# Output of a DFT surrogate for known or invented materials

ML-r²SCAN shifted to the HSE06 gap predicts that K2UTe2O8 (space group P-1) has an ideal PCE at 0.5 μm absorber thickness (direct transitions only) of 0.0 %.
ML-r²SCAN+rVV10 with HSE06 band edges gives MgSc2S4(110) [Fd-3m] deposited on SnO2(110) [P4_2/mnm] a conduction band step from SnO2 to MgSc2S4 of 1.76 eV.
ML-r2SCAN predicts that the strontium silver scandium sulfide SrAgScS3 (space group P2_1/m) has a vibrational zero-point energy of 32.6 meV atom⁻¹.
ML-r²SCAN+rVV10 gives intermetallic Al2PtGa (space group R3m) a shear-wave speed c_s of 2.45 km s⁻¹.
ML-r2SCAN gives intermetallic BaLaZn10 (space group Pmmm) an interband imaginary permittivity ε″ at 1.25 eV of 29.6.
ML-r2SCAN gives LaIrAl5 (space group P4/mmm) a single-crystal elastic constant C12 of 33 GPa.
ML-r2SCAN predicts that the chromium iridium germanide Cr5Ir6Ge (space group Immm) has a resistivity × MFP, worst axis of 27.5 ×10⁻¹⁶ Ω m².
ML-r2SCAN gives the sodium ytterbium hafnium oxide NaYbHfO4 (space group Pnma) (at 300 K) a ρc_v of 2.59 MJ/(m³ K).
ML-r2SCAN gives SrBa2B6O12 (space group R-3c) a Fröhlich coupling constant α for electrons of 3.11.
ML-r2SCAN predicts that the rhodium tin boride RhSn2B (space group Cm) has an absorption cross section per unit volume of a small sphere in water from 700 to 1350 nm of 4.04 μm²/μm³.
ML-r2SCAN gives Li2SrSiO4 (space group Ama2) a mean sound velocity v_m of 4.38 km s⁻¹.
ML-r2SCAN gives Sn2Cu2AlZr4Ba (space group P-62m) a K of 74 GPa.